Estimates for ideal, clean interfaces

{"formula": "Ag2ZnSnS4(110) (I-42m) on a BiCuS2(001) (Pnma) substrate", "xc": "surrogate r2SCAN+rVV10", "work of separation [J/m2]": 0.59}
{"formula": "CoSn(10-10) (P6/mmm) on a GaSb(111)B (F-43m) substrate", "xc": "surrogate r2SCAN+rVV10", "remark": "this method failed a lab check: work of separation", "work of separation [J/m2]": 1.66}
{"formula": "NdTe(100) (Fm-3m) on a WC(10-10) (P-6m2) substrate", "xc": "surrogate r2SCAN+rVV10", "work of separation [J/m2]": 2.24}
{"formula": "Ta2C(10-10) (P-3m1) on an YSi2(10-10) (P6/mmm) substrate", "xc": "surrogate r2SCAN+rVV10", "work of separation [J/m2]": 4.04}
{"formula": "Tl(10-10) (P6_3/mmc) on a Sn(110) (I4_1/amd) substrate", "xc": "surrogate r2SCAN+rVV10", "work of separation [J/m2]": 0.97}
{"formula": "MgI2(01-11) (P-3m1) on a MgSc2S4(110) (Fd-3m) substrate", "xc": "surrogate r2SCAN+rVV10", "work of separation [J/m2]": 0.49}
{"formula": "HgIn(11-20) (R-3m) on a CuPN2(100) (I-42d) substrate", "xc": "surrogate r2SCAN+rVV10", "remark": "this method failed a lab check: work of separation", "work of separation [J/m2]": 1.88}
{"formula": "AgScO2(01-12) (R-3m) on a RuIn3(001) (P4_2/mnm) substrate", "xc": "surrogate r2SCAN+rVV10", "work of separation [J/m2]": 0.84}
{"formula": "F-43m GaAs(110) on P63mc PbI2(0001)", "xc": "surrogate r2SCAN+rVV10", "work of separation [J/m2]": 0.19}
{"formula": "TiN(100) (Fm-3m) on a Fe(111) (Im-3m) substrate", "xc": "surrogate r2SCAN+rVV10", "work of separation [J/m2]": 3.05}
{"formula": "Ta2AlC(0001) (P6_3/mmc) on a Sn(100) (I4_1/amd) substrate", "xc": "surrogate r2SCAN+rVV10", "work of separation [J/m2]": 3.28}
{"formula": "Ni(110) (Fm-3m) on a Hf2Ge(211) (I4/mcm) substrate", "xc": "surrogate r2SCAN+rVV10", "work of separation [J/m2]": 3.87}
{"formula": "interface between Os(0001) and VC(001)", "xc": "surrogate r2SCAN+rVV10", "remark": "this method has passed no lab check, and failed one on pairs that react", "work of separation [J/m2]": 4.04}
{"formula": "Co(10-10) (P6_3/mmc) on a Ti2InN(0001) (P6_3/mmc) substrate", "xc": "surrogate r2SCAN+rVV10", "work of separation [J/m2]": 4.92}
{"formula": "interface between Ba(110) and MgB-ended MgB2(10−14)", "xc": "surrogate r2SCAN+rVV10", "remark": "this method has passed no lab check, and failed one on pairs that react", "work of separation [J/m2]": 1.57}
{"formula": "interface between CuZn(110) and Ga-ended Ti2GaC(0001)", "xc": "surrogate r2SCAN+rVV10", "remark": "this method has passed no lab check, and failed one on pairs that react", "work of separation [J/m2]": 2.62}